Neural-network predictions for possibly hypothetical materials

formula, symmetry, method, reflectance below the gap
LiNbF6, R-3, ML-HSE06, 0.0346
monoclinic Be5 Na10 O40 Si9 Ti6, "Cm, No. 8", ML-HSE06, 0.072
orthorhombic Bi3 Cs2 Mg3 Te9 Tl1, "Pmma, No. 51", ML-r²SCAN and r²SCAN+rVV10, 0.256
tetragonal Ac1 Bi2 Br1 O4, "P4/mmm, No. 123", ML-HSE06, 0.147
orthorhombic Cs1 K1 O8 P2 Zn2, "Cmce, No. 64", ML-HSE06, 0.0484
orthorhombic Ca1 F15 Fe3 Mg2, "Pmm2, No. 25", ML-r²SCAN+U and HSE06, 0.0375
tetragonal Ag2 Ba1 F8 Pb1, "I-4, No. 82", ML-r2SCAN, 0.085
triclinic O9 Sb5 Sr1, "P1, No. 1", ML-HSE06, 0.127
tetragonal Fe1 S2 Zn1, "I-42d, No. 122", ML-HSE06, 0.169
IrAs2, P21/c, ML-HSE06, 0.359
monoclinic B1 Be2 I1 O3, "P2/c, No. 13", ML-r2SCAN, 0.073
InTeO4, P1, ML-r²SCAN+U and HSE06, 0.127